compound	theory	remark	electron barrier from the first layer into the second [eV]
Ga0.125In0.875As/AlP0.875As0.125 heterostructure on a (001) Si substrate	ML-HSE06 + SOC	this method failed a lab check	0.31